Predictions of a model fitted to DFT for known or invented materials (not first-principles results):

Crystal  Method  Remark  Electron injection barrier [eV]
CaF2(111) covered by NiSb2(010)  ML-r2SCAN+rVV10 with HSE06 band edges  this method failed a lab check  4.36
GaP(111)B covered by Ti4O5(100)  ML-r2SCAN+rVV10 with HSE06 band edges  this method failed a lab check  1.26
SrO(100) covered by TiGa3(001)  ML-r2SCAN+rVV10 with HSE06 band edges  this method failed a lab check  0.98
tetragonal GeO2(100) covered by ScSb(100)  ML-r2SCAN+rVV10 with HSE06 band edges  this method failed a lab check  -0.09
Ca2Ge(011) covered by FeCo(110)  ML-r2SCAN+rVV10 with HSE06 band edges  this method failed a lab check  0.49
P63/mmc Pt2B(0001) on F-43m VFeSb(110)  ML-r2SCAN+rVV10 with HSE06 band edges  this method failed a lab check  0.70
OsAs2(101) covered by YSi(111)  ML-r2SCAN+rVV10 with HSE06 band edges  this method failed a lab check  0.69
BaHfN2(001) covered by Zr(10-11)  ML-r2SCAN+rVV10 with HSE06 band edges  this method failed a lab check  0.06
K2SnCl6(100) covered by Al(100)  ML-r2SCAN+rVV10 with HSE06 band edges  this method failed a lab check  0.55
RbBr(100) covered by WC(10-10)  ML-r2SCAN+rVV10 with HSE06 band edges  this method failed a lab check  3.85
P63/mmc Hf(0001) on Fm-3m BaF2(111)  ML-r2SCAN+rVV10 with HSE06 band edges  this method failed a lab check  1.82
BaO2(001) covered by CrO2(100)  ML-r2SCAN+rVV10 with HSE06 band edges  this method failed a lab check  3.20
CaPtO3(110) covered by Ni3Sn4(001)  ML-r2SCAN+rVV10 with HSE06 band edges  this method failed a lab check  2.02
LaCuO2(01-12) covered by ScAs(100)  ML-r2SCAN+rVV10 with HSE06 band edges  this method failed a lab check  1.36
Rb2S3(110) covered by PdTe2(0001)  ML-r2SCAN+rVV10 with HSE06 band edges  this method failed a lab check  1.77
NdRhO3(001) covered by Ag2F(10-10)  ML-r2SCAN+rVV10 with HSE06 band edges  this method failed a lab check; 4f levels left out  1.52